Read every value below as a machine-learned estimate of what the stated method would give, not as a calculation or measurement. Some random noise has been added.

For the complex formed by a substitutional Nb dopant and a substitutional Ru dopant in α-Ge, the surrogate HSE E_b (neutral defects, isolated defects minus complex) is 1.9 eV.
Going by surrogate HSE, the binding energy (positive if they attract) (between neutral defects) for C on Te's site next to Cl on Te's site in ZnTe (F-43m) should be about 1.76 eV.
Note on the Bi-on-Si substitution at the junction of Mo3Ge and silicon(111) (remark: an idealized interface): interfacial segregation energy with surrogate r²SCAN is -0.8 eV.
Modelling P on a host lattice site sitting between the hafnium silicate film and the silicon(100) surface (remark: an idealized interface; a learned potential made the glass) with surrogate r²SCAN, one finds that the segregation energy per dopant atom is -0.6 eV.
The table lists the surrogate r²SCAN+rVV10 relaxed work of separation (cost per unit area of detaching the film, with the impurity on the more favourable face) for copper(111) on Sr-ended strontium molybdate(IV) (001) with an amount of S equivalent to 0.20 ML where the two meet (remark: this method has passed no lab check, and failed one on pairs that react) as about 1.4 J m⁻².
In surrogate r²SCAN, the work of adhesion (energy per area to part the interface into relaxed surfaces, leaving the impurity where the energy is lower) associated with the tantalum(110)/strontium fluoride (111) stack with Cl at a dose of 8.7e14 cm^-2 between the layers (remark: not checked against measurements) is about 0.2 J m⁻².
For the defect-defect binding energy for a defect pair in monolayer molybdenum ditelluride with vanadium substituting for Te next to the Ru-on-Te substitution (remark: all defects neutral), the surrogate HSE value is 1.0 eV.
